Estimates from a network trained on simulations for possibly hypothetical materials.

Task: estimate the ML-DFT (r2SCAN) result for BaGa2As2 (P2/m).
Answer: real part of the refractive index 3.5

Q: What does ML-hybrid DFT (HSE06) give for Ac1 As3 O9 (Cmcm)?
A: The real part of the refractive index is 1.9.

Q: What does ML-hybrid DFT (HSE06) give for K3SbS3 (P213)?
A: The real part of the refractive index is 1.9.

Task: estimate the ML-HSE06, of the electrons alone, at long wavelengths result for lutetium pyrogermanate (Lu2Ge2O7) (Fd-3m).
Answer: real part of the refractive index 2.0

Task: estimate the ML-DFT (r2SCAN) result for Ag2 Mg2 O6 W1 (C2/m).
Answer: real part of the refractive index 2.1

Q: What does ML-r2SCAN and r2SCAN+rVV10 give for ordered W0.75Mo0.25Se2 (P-6m2)?
A: The real part of the refractive index is 3.5.

Task: estimate the ML-r2SCAN and HSE06 result for Al4 Cu1 O7 (Cmcm).
Answer: real part of the refractive index 1.7

Q: What does ML-r2SCAN+U and HSE06 give for Ba4NiO6 (R-3c)?
A: The real part of the refractive index is 2.2.

Task: estimate the ML-hybrid DFT (HSE06) result for As1 Ca3 O7 Sc1 (Cm).
Answer: real part of the refractive index 1.8

Task: estimate the ML-hybrid DFT (HSE06) result for Ca1 O5 Sn2 (C2).
Answer: real part of the refractive index 1.9

Q: What does ML-r2SCAN+U and HSE06 give for Be1 Co2 O8 P2 (P21/c)?
A: The real part of the refractive index is 1.65.

Task: estimate the ML-PBEsol+U result for O6 Sn2 Ti1 (P42/mnm).
Answer: real part of the refractive index 2.3